Task: estimate the ML-DFT (PBEsol) result for Bi10Pd10CoZr10Li in C222.
Answer: Young's modulus 122 GPa

Q: What does ML-DFT (r2SCAN) give for KSr4Be2Ti2B6O18ICl2 in P42nm?
A: The Young's modulus is 83 GPa.